At the ML-DFT-r2SCAN level, Al1 Cl2 Te2 Y1 [P2/c, No. 13] shows a bulk modulus of 11.2 GPa.
At the ML-r2SCAN+rVV10 level, amorphous 20.1Na2O-18.8Al2O3-31.9CaO-29.2SiO2 (mol%) (remark: a learned potential made the glass) shows a Young's modulus of 69 GPa.
At the ML-DFT-r2SCAN level, Ag2 S8 Sn1 Tl2 Y3 [I4/mmm, No. 139] shows an estimated band gap of 0.00 eV.
At the ML-r2SCAN with HSE06 band edges level, diamond(111) with a ScSe overlayer (remark: this method failed a lab check) shows an electron barrier of 4.25 eV.
At the ML-DFT-HSE06 level, Cd1 Ga2 Te4 [I4, No. 79] shows an estimated band gap of 1.69 eV.
At the ML-r2SCAN with HSE06 band edges level, a rhodium-for-sulfur substitution in ruthenium disulfide [Pa-3, No. 205] (in the growth that favours it most) (remark: further charges may be stable) shows a formation energy with Fermi level in mid gap of 2.49 eV.
At the ML-DFT-r2SCAN level, Al4 Cu1 Y2 Zn3 [P-4m2, No. 115] shows a shear modulus of 51 GPa.
At the ML-DFT-r2SCAN level, a dilute Sn dopant in niobium [Im-3m, No. 229] shows a heat of solution from its element of -0.80 eV.
At the ML-DFT-r2SCAN level, a dilute Ru solute in Pd [Fm-3m] shows a heat of solution from its element of 0.49 eV.
At the ML-r2SCAN+rVV10 level, a V3Sb(110) (Pm-3n)/FeCo(110) (Pm-3m) junction (remark: this method failed a lab check) shows a work of separation of 5.01 J/m².
According to ML-r2SCAN with HSE06's shift, amorphous Hf88Nb7La5 oxide (remark: a learned potential made the glass; this method failed a lab check) has an estimated Tauc gap of 4.65 eV.
At the ML-r2SCAN+rVV10 with HSE06 band edges level, ZnSiAs2(101) (I-42d) with a LaOF(100) (P4/nmm) overlayer shows a valence offset (film less substrate) of -2.38 eV.
At the ML-r2SCAN+rVV10 level, Ge1 Ni1 S1 [Pca21, No. 29] shows a shear modulus of 90 GPa.
At the ML-r2SCAN+rVV10 with HSE06 band edges level, a fluorine-for-selenium substitution in bismuth selenide [R-3m, No. 166] (in the growth that favours it most) (remark: further charges may be stable) shows a formation energy with Fermi level in mid gap of 0.50 eV.
According to ML-r2SCAN+rVV10, amorphous 48.4ZrO2-27.3HfO2-13Y2O3-11.2La2O3 (mol%) (remark: a learned potential made the glass) has a Young's modulus of 122 GPa.
At the ML-DFT-r2SCAN level, Au3 Cu3 Pd4 [I4/mmm, No. 139] shows a bulk modulus of 170 GPa.